Calculated results with some random noise added

[approximate HSE] alpha-GaN, O–Al complex (O_N–Al_Ga): binding energy (> 0 is attractive) for neutral defects = -0.01 eV
[approximate HSE] m-HfO₂, Ca–Al complex (Ca_Hf–Al_Hf) (remark: the host may rearrange around Al_Hf–Ca_Hf(-1); the host may rearrange around Ca_Hf(0)): binding energy (> 0 is attractive) for (Al_Hf-Ca_Hf) (q = -1) formed from Al_Hf (q = -1) + Ca_Hf (q = 0) = 0.72 eV
[approximate HSE] Hf1 O4 Zr1 (Pc, No. 7), La–C complex (La_Zr–C_O), an ordered alloy: binding energy (> 0 is attractive) for (C_O-La_Zr) (q = +1) formed from C_O (q = +2) + La_Zr (q = -1) = 0.69 eV
[approximate HSE] cubic InP (F4̄3m, No. 216), Mg–C complex (Mg_In–C_P): binding energy (> 0 is attractive) for (C_P-Mg_In) (q = -1) formed from C_P (q = -1) + Mg_In (q = -1) + h⁺ = 0.17 eV
[approximate HSE] wurtzite ZnO (P6₃mc, No. 186), Cl–Al complex (Cl_O–Al_Zn): binding energy (> 0 is attractive) for Fermi energy at the conduction band edge = -0.82 eV
[approximate HSE] cubic Sc₂O₃ (Ia3̄, No. 206), H–N complex (Hᵢ–N_O): binding energy (> 0 is attractive) for (N_O-Hᵢ) (q = +3) formed from N_O (q = +2) + Hᵢ (q = +1) = -0.5 eV
[approximate HSE] 2H-WSe₂, Re–N complex (Re_W–N_Se) (remark: the donor level of Re_W is probably too deep): binding energy (> 0 is attractive) for neutral defects = 1.13 eV
[approximate HSE] cubic In₂O₃, Sn–Mg complex (Sn_In–Mg_In): binding energy (> 0 is attractive) for (Mg_In-Sn_In) (q = +1) formed from Mg_In (q = 0) + Sn_In (q = +1) = 0.15 eV
[approximate HSE] α-quartz GeO₂ (P3₁21, No. 152), vacancy–P complex (v_O–P_Ge) (remark: P_Ge–v_O(0) is lower with its parts further apart): binding energy (> 0 is attractive) for (P_Ge-v_O) (q = 0) formed from P_Ge (q = +1) + v_O (q = 0) + e⁻ = -0.27 eV
[approximate HSE] diamond cubic Si, Sn–Ga complex (Sn_Si–Ga_Si): binding energy (> 0 is attractive) for neutral defects = 0.05 eV
[approximate HSE] β-Si₃N₄ (P6₃/m, No. 176), Hf–Ge complex (Hf_Si–Ge_Si) (remark: some electrons of Hf_Si(-2) may be the host's own): binding energy (> 0 is attractive) for Fermi energy at the conduction band edge = -1.46 eV
[approximate HSE] alpha-quartz SiO₂, O–Ge complex (Oᵢ–Ge_Si): binding energy (> 0 is attractive) for (Ge_Si-Oᵢ) (q = +2) formed from Ge_Si (q = 0) + Oᵢ (q = +1) + h⁺ = 1.05 eV